However they are worded, all statements below give machine-learned estimates of the named method's results, not calculations or measurements. Some random noise has been added.

Going by estimated HSE06, the neutral binding energy (referenced to the two isolated neutral defects, positive if pairing is favoured) for a single W interstitial and the F-on-As substitution side by side in AlAs should be about 1.61 eV.
According to estimated HSE06, the pair binding energy (neutral charge states, negative if unbound) for the Br-on-F substitution and substitutional Pt on the Ca site side by side in CaF2 equals 1.14 eV.
Estimated HSE06 predicts the binding energy (cost of moving the two defects far apart, all species neutral) for one P atom in place of a host Hf atom as a nearest neighbour of Ta at an interstitial site in Hf0.5Zr0.5O2 in hafnia's polar orthorhombic form, with Hf and Zr in alternate (001) planes to be about 4.1 eV.
The estimated HSE06 prediction for the binding energy (energy released when two neutral defects form a neutral pair) of a complex of the O_Te substitutional defect and the C-on-Zn substitution at nearest-neighbour separation in ZnTe is 1.3 eV.
The neutral-pair binding energy (positive when the pair is more stable than its separate neutral parts) for the nearest-neighbour pair of an interstitial Pt atom and interstitial Sc in SnO, according to estimated HSE06, is 1.5 eV.
Estimated HSE06 puts the pair dissociation energy (energy needed to split the neutral pair into isolated neutral defects) for BN (F-43m) with Sn occupying one B site sitting right next to Cr substituting for B at 0.0 eV.
The table lists the estimated HSE06 binding energy (drop in energy from two distant neutral defects to one neutral pair) for a complex of Mo occupying one Hf site and C substituting for O at nearest-neighbour separation in polar orthorhombic HfO2 as 2.26 eV.
With estimated HSE06, the neutral binding energy (referenced to the two isolated neutral defects, positive if pairing is favoured) for one Ru atom in place of a host Mo atom in the first coordination shell of the Be-on-Mo substitution in monolayer MoS2 is about 0.6 eV.
With estimated HSE06, the neutral-pair binding energy (positive when the pair is more stable than its separate neutral parts) for Si occupying one Se site and one Na atom in an interstitial position side by side in bulk 2H-WSe2 is about 1.19 eV.
For Y substituting for Ti in the first coordination shell of the V_O defect in TiO2 (P42/mnm) (remark: all defects neutral), the pairwise binding energy at the estimated HSE06 level of theory is about 3.2 eV.
[estimated HSE06] The defect-pair binding energy (all species neutral, positive for attraction) for one Bi atom in place of a host Mo atom immediately neighbouring an extra F atom on the monolayer in monolayer MoTe2 is 1.5 eV.
[estimated HSE06] The neutral complex binding energy for the F_S substitutional defect in the first coordination shell of Se occupying one S site in bulk 2H-MoS2 is 0.4 eV.
For a pair of adjacent defects in HfSiO4 (I41/amd) comprising interstitial vanadium and an interstitial S atom, the neutral complex binding energy expected from estimated HSE06 is 4.6 eV.
As for substitutional Ti on the Sc site with the Sc monovacancy as its nearest neighbour in bixbyite Sc2O3 (remark: all defects neutral), the defect-pair binding energy with estimated HSE06 comes out at about 3.5 eV.
Evaluating the neutral-pair binding energy for one P atom in place of a host O atom with the Au_N substitutional defect as its nearest neighbour in orthorhombic Si2N2O with estimated HSE06 gives 1.79 eV.
The estimated HSE06 pairwise binding energy for Hf substituting for In in the first coordination shell of interstitial C in zinc-blende InP (remark: all defects neutral) is about 2.1 eV.
The estimated HSE06 result for the binding energy of a pair of adjacent defects in MgO comprising the Al_i defect and Na at an interstitial site (remark: all defects neutral) is about 1.5 eV.
With the estimated HSE06 functional, the neutral complex binding energy for N on the C sublattice and Be on the Si sublattice on neighbouring sites in 3C-SiC works out to 3.3 eV.
